β-(Al0.625Ga0.375)2O3/β-(Al0.375Ga0.625)2O3, strained to β-Al0.5In0.5GaO3 (010) / an ML model of a dielectric-dependent hybrid + SOC (remark: this method failed a lab check) / valence band lineup (β-Al1.25Ga0.75O3 measured from β-Al0.75Ga1.25O3): -0.10 eV